Estimates for ideal, clean interfaces

According to estimated r2SCAN+rVV10, Fm-3m Pt(100) on P21/c CaTiSiO5(100) (remark: this method failed a lab check: work of separation) has a work of separation W_sep of 1.04 J m-2. At the estimated r2SCAN+rVV10 level, the cubic BaS (100)/tetragonal BaHI (001) interface shows a work of separation W_sep of 0.33 J m-2. At the estimated r2SCAN+rVV10 level, the tetragonal NbP (001)/cubic MgAu (100) interface shows a work of separation W_sep of 3.72 J m-2. According to estimated r2SCAN+rVV10, the cubic V3Sn (110)/trigonal Zr5Te6 (11-20) interface has a work of separation W_sep of 3.27 J m-2. According to estimated r2SCAN+rVV10, the cubic TiW (100) [bcc (100)]/rhombohedral RbNdSe2 (0001) interface (remark: this method failed a lab check: work of separation) has a work of separation W_sep of 0.36 J m-2. According to estimated r2SCAN+rVV10, the hexagonal Pt2Si3 (0001)/tetragonal Ti5Si4 (001) interface has a work of separation W_sep of 3.48 J m-2. At the estimated r2SCAN+rVV10 level, a Ce (111) coating on Ti-terminated tetragonal perovskite-structured PbTiO3 (100) (remark: this method failed a lab check: a work of adhesion's change between two substrates) shows a work of separation W_sep of 2.44 J m-2. At the estimated r2SCAN+rVV10 level, a Sr (111) coating on calcium hexaboride-structured YB6 (111) (remark: this method has passed no lab check, and failed one on pairs that react) shows a work of separation W_sep of 1.32 J m-2. At the estimated r2SCAN+rVV10 level, a CuPd (110) coating on MoN-terminated δ-MoN-structured MoN (11−20) (remark: this method has passed no lab check, and failed one on pairs that react) shows a work of separation W_sep of 3.24 J m-2. According to estimated r2SCAN+rVV10, the rhombohedral Ba2BiSbO6 (10-14)/cubic CaO (100) interface has a work of separation W_sep of 0.84 J m-2. According to estimated r2SCAN+rVV10, I4/mmm La2O2Te(101) on Fm-3m Li2S(110) has a work of separation W_sep of 0.71 J m-2. At the estimated r2SCAN+rVV10 level, an Al (001) coating on C (001) (diamond type) (remark: this method failed its lab check) shows a work of separation W_sep of 2.72 J m-2. At the estimated r2SCAN+rVV10 level, Fm-3m KI(100) on P-4m2 Ga2AsP(001) [zincblende (100)] shows a work of separation W_sep of 0.28 J m-2. According to estimated r2SCAN+rVV10, the orthorhombic AuSn4 (010)/cubic NdCd (111) interface has a work of separation W_sep of 2.14 J m-2. At the estimated r2SCAN+rVV10 level, the cubic CaTe (100)/rhombohedral GaBO3 (10-14) interface shows a work of separation W_sep of 0.73 J m-2. According to estimated r2SCAN+rVV10, a Sc (0001) coating on FeB-structured TiSi (110) (remark: this method has passed no lab check, and failed one on pairs that react) has a work of separation W_sep of 2.91 J m-2. According to estimated r2SCAN+rVV10, the tetragonal Nb4O5 (100)/orthorhombic MoGe2 (001) interface has a work of separation W_sep of 2.98 J m-2. According to estimated r2SCAN+rVV10, the hexagonal MoC (10-10)/tetragonal BaSrTi2O6 (110) [perovskite (100)] interface (remark: this method failed a lab check: work of separation) has a work of separation W_sep of 1.33 J m-2. According to estimated r2SCAN+rVV10, Pnma TiSi(001) on I-43d Y2C3(110) has a work of separation W_sep of 2.66 J m-2. According to estimated r2SCAN+rVV10, the rhombohedral PdCoO2 (0001)/tetragonal AcOCl (001) interface (remark: this method failed a lab check: work of separation) has a work of separation W_sep of 1.23 J m-2. According to estimated r2SCAN+rVV10, the hexagonal Ti5Si3 (10-11)/tetragonal TlInTe2 (100) interface (remark: this method failed a lab check: work of separation) has a work of separation W_sep of 1.65 J m-2. At the estimated r2SCAN+rVV10 level, the orthorhombic NbB (111)/hexagonal MoS2 (0001) interface (remark: this method failed a lab check: work of separation) shows a work of separation W_sep of 1.04 J m-2. At the estimated r2SCAN+rVV10 level, the rhombohedral Zr3O (11-23)/cubic SrTl (110) interface shows a work of separation W_sep of 1.97 J m-2. According to estimated r2SCAN+rVV10, Pm-3m TbMg(111) on Pa-3 PdSb2(111) has a work of separation W_sep of 2.96 J m-2. According to estimated r2SCAN+rVV10, P21/c MoO2(10-1) on Pmc21 AlGaN2(100) [wurtzite (11-20)] (remark: this method failed a lab check: work of separation) has a work of separation W_sep of 1.75 J m-2. At the estimated r2SCAN+rVV10 level, the orthorhombic CaTi2O4 (001)/cubic Pd (100) interface shows a work of separation W_sep of 2.25 J m-2. According to estimated r2SCAN+rVV10, R-3m Bi2Te3(0001) on P42/mnm TiO2(100) has a work of separation W_sep of 0.21 J m-2. At the estimated r2SCAN+rVV10 level, the hexagonal ZrB2 (11-20)/orthorhombic BaPd (111) interface shows a work of separation W_sep of 2.22 J m-2. According to estimated r2SCAN+rVV10, Fd-3m ZrMo2(110) on P63/mmc Ti2InN(0001) has a work of separation W_sep of 4.22 J m-2. At the estimated r2SCAN+rVV10 level, the cubic Ta (100)/orthorhombic LiC (101) interface (remark: this method failed a lab check: work of separation) shows a work of separation W_sep of 2.58 J m-2. At the estimated r2SCAN+rVV10 level, the orthorhombic Y3Ge5 (011)/monoclinic InGa3N4 (010) [wurtzite (11-20)] interface (remark: this method failed a lab check: work of separation) shows a work of separation W_sep of 2.01 J m-2. At the estimated r2SCAN+rVV10 level, the hexagonal Ru (10-10)/cubic YIr2 (111) interface shows a work of separation W_sep of 4.11 J m-2.